La7Rh3 in P63mc by ML-r2SCAN meta-GGA => estimated bandgap 0.00 eV
cubic Ir (111) on a cubic HfPdSn (100) substrate by ML-r2SCAN+rVV10 with HSE06 band edges (remark: this method failed a lab check) => Ec − EF at the interface 0.33 eV
triclinic GeNbF7 in #2 by ML-r2SCAN meta-GGA => ΔEf -2.98 eV per atom
ScPd3 on top of F-terminated diamond (111) by ML-r2SCAN meta-GGA => specific interfacial energy -4.25 J m⁻²